ML-r²SCAN gives amorphous In14.1Zn10.6Hf10.6Si3.9O60.8 (remark: a learned potential made the glass) a static relative permittivity of 15.2.
ML-r2SCAN+rVV10 predicts that the (010) surface of Pt2TeS3 (P-1) has a γ_surf of 0.40 J m⁻².